Crystal; Symmetry; System; Functional; Average surface stress (f_xx + f_yy)/2 (positive in tension) [N/m]
CrTi3Te6; R-3; (01-12) surface; ML-DFT (r2SCAN); 0.41